Q: What does ML-r2SCAN+rVV10 with HSE06 band edges give for the rhombohedral ZnTiO3(10-14)/monoclinic BaBiO3(10-1) interface?
A: The valence band lineup (ZnTiO3 measured from BaBiO3) is -2.15 eV.